Machine-learning estimates, not calculations

Mo₃Te₄ (011̄2) grown on B (112̄0)
functional: estimated r2SCAN+rVV10
remark: this method failed a lab check: work of separation
work of interfacial separation: 1.39 J/m²